At the ML-r2SCAN+rVV10 with HSE06 band edges level, single-layer ZrS2/Mg(10-10) (remark: this method failed a lab check) shows a Φ_Bn of 0.33 eV. At the ML-r2SCAN+rVV10 with HSE06 band edges level, single-layer PtS2/TaC(100) (remark: this method failed a lab check) shows a Φ_Bn of 0.75 eV. According to ML-r2SCAN+rVV10 with HSE06 band edges, monolayer GaSe on TiN(100) (remark: this method failed a lab check) has a Φ_Bn of 0.26 eV. At the ML-r2SCAN+rVV10 with HSE06 band edges level, single-layer antimonene/Pb(100) (remark: this method failed a lab check) shows a Φ_Bn of 0.68 eV.